Predictions of a model fitted to DFT for possibly hypothetical materials:

We ran ML-r²SCAN on ScGeNi2Ga4 [R-3m] and found that its current spin polarisation P is 7 %. We ran ML-r²SCAN on InFe14V [Cmmm] and found that its current spin polarisation P is 57 %. We ran ML-r²SCAN on GeNiSn [F-43m] and found that its current spin polarisation P is 23 %. We ran ML-r²SCAN on Ni10Zn2Mn5Mg3 [P4/mmm] and found that its current spin polarisation P is 70 %. We ran ML-r²SCAN on ScFe3Mg2 [Fmm2] and found that its current spin polarisation P is 54 %. When Ru4As3 [C2/m] is calculated with ML-r²SCAN, the current spin polarisation P is 12 %. We ran ML-r²SCAN on Fe17Ca2N3 [P3m1] and found that its current spin polarisation P is 52 %. When CuAuZn6 [P-1] is calculated with ML-r²SCAN, the current spin polarisation P is 32 %. We ran ML-r²SCAN on Co7Ni2Cu [C2/m] and found that its current spin polarisation P is 70 %. We ran ML-r²SCAN on RhPt2Co [P4/mmm] and found that its current spin polarisation P is 9 %. When Ni3Pd5 [I-4m2] is calculated with ML-r²SCAN, the current spin polarisation P is 40 %. When SbCr2CuO8 [Cmmm] is calculated with ML-r²SCAN+U, the current spin polarisation P is 100 %. When CrGeTe4 [Imma] is calculated with ML-r²SCAN+rVV10, the current spin polarisation P is 0 %. When CuAuSn [P63/mmc] is calculated with ML-r²SCAN, the current spin polarisation P is 16 %. We ran ML-r²SCAN on Ru13Cr2 [P-1] and found that its current spin polarisation P is 2 %. We ran ML-r²SCAN+U on ZnMnRhO6 [P42nm] and found that its current spin polarisation P is 98 %.